Machine-learning estimates, not calculations

ML-estimated HSE06 gives Ge at a site normally held by Si next to Ge at a site normally held by Si in 3C-SiC a binding energy with the Fermi level at mid-gap of -0.06 eV. estimated HSE06 gives interstitial H next to a single Sr atom replacing Si in α-quartz SiO2 (remark: shallow levels aren't counted) an energy of the 0/-1 transition above the valence band top of 2.25 eV. ML-HSE06 gives interstitial Na next to interstitial Na in c-Si a binding energy (attraction positive) for Na_i(+1) + Na_i(+1) + 2 e⁻ → Na_i–Na_i(0) of -0.03 eV. ML-predicted HSE06 predicts that one Br atom in place of a host N atom immediately neighbouring Cl on the N sublattice in wurtzite GaN (remark: shallow levels aren't counted) has a +4/+2 transition level relative to the CBM (downward) of 1.04 eV. ML-predicted HSE06 gives F on N's site next to Si on N's site in h-BN [P63/mmc] (remark: shallow levels aren't counted) a E(0/-1) − E_VBM of 4 eV. ML-HSE06 predicts that F at an O site next to a Si atom occupying an O site in cubic In2O3 (remark: shallow levels aren't counted) has a ε(+7/+5) − E_V of 1.01 eV. estimated HSE06 predicts that Zr at a site normally held by Hf adjacent to substitutional Nb on the Hf site in monoclinic HfO2 [P21/c] (remark: shallow levels aren't counted) has a 0/-1 thermodynamic level (from VBM) of 4.5 eV. estimated HSE06 gives Nb at a site normally held by Ga directly beside a single Ga atom replacing Zn in InGaZnO4 [P2/m] (an ordered alloy) a binding energy evaluated at the conduction band's bottom of -0.62 eV. surrogate HSE06 predicts that the Li_i defect paired with interstitial O at nearest-neighbour distance in monoclinic ZrO2 has a binding energy of the pair in charge state -1 of 0.85 eV. ML-estimated HSE06 predicts that O on the Ge site next to Ti substituting for Ge in diamond-cubic Ge [Fd-3m] has a fixed-charge binding energy (q = +2) of 0.89 eV. ML-predicted HSE06 predicts that a single Be atom replacing Al and a single Si atom replacing N side by side in wurtzite AlN has a pair binding energy for a Fermi level at the conduction band's bottom of -0.17 eV. ML-estimated HSE06 predicts that a complex of substitutional Te on the O site and Fe occupying one Al site at nearest-neighbour separation in α-Al2O3 (remark: shallow levels aren't counted) has a ε(+4/+3) above the valence band maximum of 0.39 eV.